{"compound": "monoclinic AgCdGaSe3", "space_group": "Cm", "method": "ML-r2SCAN+rVV10 and r2SCAN", "maximum thickness-shear electromechanical coupling coefficient k² [%]": 2.6}
{"compound": "MgBe2HgS4", "space_group": "P21", "method": "ML-r²SCAN", "maximum thickness-shear electromechanical coupling coefficient k² [%]": 1.9}
{"compound": "tetragonal monocalcium gallate", "space_group": "P4122", "method": "ML-r²SCAN", "maximum thickness-shear electromechanical coupling coefficient k² [%]": 0.1}
{"compound": "TeO3", "space_group": "R3c", "method": "ML-r²SCAN", "maximum thickness-shear electromechanical coupling coefficient k² [%]": 2.6}